According to ML-r2SCAN with HSE06's shift, amorphous hafnium yttrium oxide (Y/(Hf+Y) = 0.25) (remark: a learned potential made the glass; this method failed a lab check) has a predicted optical band gap E_g from the Tauc plot of 5.50 eV.
According to ML-r2SCAN and r2SCAN+rVV10, Zr₆C₂SeO₂₁ (Fd3̄m) has an ε_s of 15.8.
According to ML-r2SCAN+rVV10, In(101) on YAlO3(001) (orthorhombic perovskite structure) (remark: this method failed a lab check) has a work of separation (WoS) of 0.73 J/m2.
According to ML-r²SCAN, K₂ZrO₂(O₂) (C2/c) (at T = 300 K) has a lattice contribution to thermal conductivity in the isotopically pure limit of 2.16 W/m-K.
According to ML-r2SCAN+rVV10, amorphous Ti69Nb31 oxide (remark: a learned potential made the glass) has a Young's modulus of 104 GPa.
According to ML-r²SCAN, amorphous indium tin boron oxide (Sn/(In+Sn+B) = 0.35, B/(In+Sn+B) = 0.09) (remark: a learned potential made the glass) has a static dielectric constant of 15.0.
At the ML-r2SCAN+rVV10 with HSE06 band edges level, the Ru (0001)–Ga₂O₃ (100) (β-gallia structure) interface shows an electron barrier height of 0.56 eV.
At the ML-r2SCAN+rVV10 with HSE06 band edges level, In on Zn's site in BaZnSi3P4 (P21/m) (remark: further charges may be stable) shows a transition level ε(0/+) measured from the VBM of 1.09 eV.
According to ML-r2SCAN+rVV10 with HSE06 band edges, a film of Ti₂AlN (0001) on Ag₂SO₄ (011), lattice match 2 (remark: this method failed a lab check) has an electron barrier height of 0.35 eV.
At the ML-r²SCAN level, KIn₂As₂(115) surface (P4/mmm) shows an electron work function of 3.59 eV.
According to ML-r²SCAN, CuGeO₃ (R3c) has an optical dielectric constant calculated with r2SCAN of 5.23.
According to ML-r²SCAN, LiZn₄H₅(BH₄)₄(100) surface (P4/nmm) has a specific surface energy of 0.07 J/m2.
According to ML-r2SCAN+U, SrFeWO₆ (C2) (remark: without LO-TO splitting) has a top zone-centre optical mode of 801 cm⁻¹.
At the ML-r2SCAN+rVV10 level, RbHgPO₄ (P4̄2₁m) (at T = 300 K) shows a lattice contribution to thermal conductivity in the isotopically pure limit of 1.22 W/m-K.
According to ML-r²SCAN, InGa₂P₃(021) surface (Cc) has a specific surface energy of 0.87 J/m2.
According to ML-r2SCAN+U, ScNbNi₄IrO₁₁ (C2) has a hole eff. mass of 4.3 m0.